Predictions of a model fitted to DFT for possibly hypothetical materials

ML-r²SCAN+rVV10 gives Fr₂Mg₃Br₈ [C2/m] a me* of 0.33 m_0.
ML-r²SCAN+rVV10 predicts that Mg₂Te₃ [C2/c] has a me* of 0.35 m_0.
ML-r²SCAN+U+rVV10 predicts that CoI₂ [P-3m1] has a me* of 8.8 m_0.
ML-r²SCAN+rVV10 predicts that Sr₂AgO₂Br [R-3m] has a me* of 0.77 m_0.
ML-r²SCAN+rVV10 gives CaSn₂S₄ [Pnma] a me* of 0.79 m_0.
ML-r²SCAN+rVV10 predicts that LaRe₃O₁₂ [P6₃/m] has a me* of 3.9 m_0.
ML-r²SCAN+rVV10 predicts that Mg₂Pb₂As₃P [C2] has a me* of 0.100 m_0.
ML-r²SCAN+rVV10 gives Cd₄SbAsSe [Cmcm] a me* of 0.102 m_0.
ML-r²SCAN+rVV10, over all directions gives P₂S₃ [P2₁/c] a me* of 1.31 m_0.
ML-r²SCAN+U gives Li₆CoOF₆ [C2/m] a me* of 21.6 m_0.
ML-r2SCAN meta-GGA gives BaCa₂(PO₄)₂ [R-3m] a me* of 1.86 m_0.
ML-r²SCAN+rVV10 predicts that K4Nd3ScS8 [R-3m] has a me* of 0.67 m_0.